Estimated by a model fitted to DFT

1. hexagonal gallium mononitride, nearest-neighbor Be_i–H_i pair: ML-estimated DFT-HSE06 association energy (Be_i²⁺ + H_i⁺ ⇌ (Be_i–H_i)³⁺, energy released on pairing) -0.73 eV
2. α-aluminium oxide (No. 167), nearest-neighbor B_Al–Lu_Al pair: ML-estimated DFT-HSE06 association energy (B_Al⁺ + Lu_Al⁺ ⇌ (B_Al–Lu_Al)²⁺, energy released on pairing) 0.5 eV
3. w-aluminium nitride, nearest-neighbor O_N–Cl_i pair: surrogate DFT-HSE06 association energy (O_N⁺ + Cl_i⁰ ⇌ (O_N–Cl_i)⁺, energy released on pairing) 0.6 eV
4. 4H-carborundum (No. 186), nearest-neighbor Al_C–F_i pair: ML-predicted DFT-HSE06 association energy (neutral defects, energy released on pairing) 2.6 eV
5. beta-trisilicon tetranitride, nearest-neighbor Ge_Si–Si_i pair: surrogate DFT-HSE06 association energy (neutral defects, energy released on pairing) 1.61 eV
6. cassiterite (tin(IV) oxide), nearest-neighbor Mo_Sn–Nb_Sn pair: ML-predicted DFT-HSE06 association energy (Fermi energy at the valence band edge, energy released on pairing) -0.5 eV
7. HfZrO4 (Pc), B on Zr's site next to Ga on Hf's site, an ordered alloy: ML-DFT-HSE06 association energy (neutral defects, energy released on pairing) 1.09 eV
8. cubic yttrium(III) oxide, nearest-neighbor Na_i–O_i pair: estimated DFT-HSE06 association energy (Fermi energy at mid-gap, energy released on pairing) 0.78 eV
9. ferroelectric orthorhombic hafnium dioxide, nearest-neighbor Al_Hf–Sr_Hf pair: ML-DFT-HSE06 association energy (Al_Hf⁰ + Sr_Hf⁰ ⇌ (Al_Hf–Sr_Hf)⁰, energy released on pairing) 1.45 eV
10. zinc blende indium monophosphide, nearest-neighbor C_In–Si_In pair: estimated DFT-HSE06 association energy (neutral defects, energy released on pairing) 0.57 eV
11. zinc blende boron nitride, nearest-neighbor La_B–Mn_B pair: surrogate DFT-HSE06 association energy (La_B⁰ + Mn_B⁰ ⇌ (La_B–Mn_B)⁰, energy released on pairing) 0.71 eV
12. monoclinic zirconium oxide, nearest-neighbor Mg_Zr–Cr_i pair: surrogate DFT-HSE06 association energy (Mg_Zr²⁻ + Cr_i²⁺ ⇌ (Mg_Zr–Cr_i)⁰, energy released on pairing) 1.69 eV